ML estimates for real and hypothetical materials (not calculations)

Crystal & Symmetry & System & Functional & Remark & Result \\
\hline
(112)-oriented SrPtAs$_2$ surface & P4/nmm & - & ML-r²SCAN+rVV10 & - & E$_{vac}$ − E$_F$ 3.85 eV \\
EuSc6Nb3Ge8 & P4_2/mmc, tetragonal & - & ML-GGA-PBEsol & - & intrinsic resistivity at 300 K 114 uOhm cm \\
Pt2OSe & R3m & Pt vacancy & ML-r²SCAN+rVV10 with HSE06 band edges & further charges may be stable & (1-/0) acceptor level above the valence band 0.44 eV \\
Fe$_3$Co$_4$Al & I4/mmm & - & ML-r²SCAN & without LO-TO splitting & highest Γ-point phonon frequency 346 cm-1 \\
AlGaN$_2$(0001)/Re$_3$B interface & - & - & ML-r²SCAN with HSE06 band edges & this method failed a lab check & n-type barrier height 1.71 eV \\
F-43m CdS(110) on Cmcm TlI(010) & - & - & ML-r²SCAN+rVV10 with HSE06 band edges & - & E$_v$(CdS) - E$_v$(TlI) -0.54 eV \\
melt-quenched amorphous GeTeSe (atomic ratio Ge:Te:Se = 38:54:8) & - & - & ML-r²SCAN with HSE06's shift & a learned potential made the glass; this method failed a lab check & estimated Tauc band gap 0.48 eV \\
melt-quenched amorphous Si–Ca–Mg–O–N (31.5 at.% Si, 4.4 at.% Ca, 4 at.% Mg, 37.2 at.% O and 22.8 at.% N) & - & - & ML-r²SCAN+rVV10 & a learned potential made the glass & mass density ρ$_m$ 2.74 g/cm3 \\
Li3IrPd4Cd4In4 & Fm-3m & (211) surface & ML-r²SCAN+rVV10 & - & E$_{surf}$ 1.28 J/m2 \\
Ba$_6$Si$_4$Se$_3$O$_{23}$ & Pnna & - & ML-r²SCAN & - & high-frequency relative permittivity 3.04 \\
amorphous ZrO$_2$/crystalline Os$_3$Nb interface & - & - & ML-r²SCAN & a learned potential made the glass; this method failed a lab check & Φ$_m$,eff 4.33 eV \\
3C-SiC(110)/ZrRu interface & - & - & ML-r²SCAN & - & interface energy E$_{int}$ 1.84 J/m2 \\
Pb3Co on amorphous HfSiO4 with 7 O/nm² between them & - & - & ML-r²SCAN & a learned potential made the glass & unrelaxed interfacial separation energy per unit area 1.48 J/m2 \\
(11$\bar{2}$0)-oriented ZnGa$_4$As$_4$S surface & R3m & from the bulk band edges & ML-HSE & - & E$_{vac}$ − E$_{VBM}$ 5.26 eV \\
ScFe$_6$Ge$_6$ & P6/mmm & - & ML-r²SCAN & - & bare plasma frequency ω$_{pl}$ 1.74 eV \\
melt-quenched amorphous GeSbS (atomic ratio Ge:Sb:S = 17:50:33) & - & - & ML-r²SCAN with HSE06's shift & a learned potential made the glass; this method failed a lab check & estimated Tauc band gap 0.40 eV \\
β-CsSnI$_3$ & - & tin vacancy ($\mathrm{V_{Sn}}$) & ML-r²SCAN+rVV10 with HSE06 band edges & further charges may be stable & (0/1+) donor level above the valence band 0.01 eV \\
monolayer WS$_2$ contacted by Cd(0001) & - & - & ML-r²SCAN+rVV10 & - & unrelaxed separation energy per unit area 0.44 J/m2 \\
La$_2$Ni$_2$AsP & P$\bar{6}$m2 & - & ML-r²SCAN & - & bare plasma frequency ω$_{pl}$ 2.48 eV \\
Bi$_2$Te$_2$Se(0001) covered by TiSi(110) & - & - & ML-r²SCAN+rVV10 with HSE06 band edges & this method failed a lab check & n-type barrier height -0.77 eV \\
GaAs(001)/NbPt$_2$ interface & - & - & ML-r²SCAN with HSE06 band edges & this method failed a lab check & n-type barrier height 0.64 eV \\
Ca(BF$_4$)$_2$ & C2/m & - & ML-r²SCAN & - & high-frequency relative permittivity 1.86 \\
melt-quenched amorphous Al–Ca–O–N (40.8 at.% Al, 4 at.% Ca, 34.7 at.% O and 20.4 at.% N) & - & - & ML-r²SCAN with HSE06's shift & a learned potential made the glass; this method failed a lab check & estimated Tauc band gap 4.37 eV \\
CuZn$_2$BSe$_4$ & I$\bar{4}$2m & interstitial hydrogen ($\mathrm{H_{i}}$) & an ML model of the study of a defect (r²SCAN, against HSE06's band edges) & further charges may be stable & E$_{form}$ (mid-gap Fermi level, growth conditions favoring the defect) 1.69 eV \\